Machine-learning estimates, not calculations

tetragonal CaMoO₄ (101) with a hexagonal Nb₄AlC₃ (0001) overlayer by ML-estimated r2SCAN+rVV10 (remark: this method failed a lab check: work of separation) → work of separation 1.75 J/m²
cubic FeRh (111) with a hexagonal MnBi (101̄0) overlayer by ML-estimated r2SCAN+rVV10 → work of separation 2.37 J/m²
SiC (110) (F4̄3m) with a rhombohedral NaScO₂ (101̄4) overlayer by ML-estimated r2SCAN+rVV10 → work of separation 1.95 J/m²
CsCl-type LiTl (111) with a cubic LaPd₃ (100) overlayer by ML-estimated r2SCAN+rVV10 → work of separation 2.55 J/m²
CsCl-type TbZn (100) with a cubic ZrRu (100) overlayer by ML-estimated r2SCAN+rVV10 → work of separation 4.15 J/m²
cubic Ca (100) with an orthorhombic NiGe (011) overlayer by ML-estimated r2SCAN+rVV10 → work of separation 2.27 J/m²
C2/m AlNbO4(001) on F-43m CdS(110) by ML-estimated r2SCAN+rVV10 → work of separation 0.49 J/m²
413 MAX phase AlTi₄N₃ (0001) with a hexagonal TaSi₂ (101̄0) overlayer by ML-estimated r2SCAN+rVV10 → work of separation 4.31 J/m²
cubic ZrN (100) with a hexagonal Hf₂S (101̄2) overlayer by ML-estimated r2SCAN+rVV10 → work of separation 3.11 J/m²
Fd-3m PrPt2(100) on Cmcm DyCl3(001) by ML-estimated r2SCAN+rVV10 (remark: this method failed a lab check: work of separation) → work of separation 1.29 J/m²
fcc Co (110) with a cubic Nb₃Sn (110) overlayer by ML-estimated r2SCAN+rVV10 → work of separation 4.53 J/m²
Ce (111) on a TiSi₂ (010) (C54 structure) substrate by ML-estimated r2SCAN+rVV10 (remark: this method has passed no lab check, and failed one on pairs that react) → work of separation 2.94 J/m²
tetragonal K₂MgH₄ (001) with a cubic SrO (100) overlayer by ML-estimated r2SCAN+rVV10 → work of separation 0.27 J/m²
orthorhombic InGaN₂ (100) [wurtzite (11-20)] with a cubic RuS₂ (100) overlayer by ML-estimated r2SCAN+rVV10 → work of separation 2.47 J/m²
hexagonal TiB₂ (101̄2) with a rock-salt GdSb (100) overlayer by ML-estimated r2SCAN+rVV10 → work of separation 2.46 J/m²
Fm-3m Au(111) on Pm-3m Ti3AlN(100) by ML-estimated r2SCAN+rVV10 → work of separation 3.04 J/m²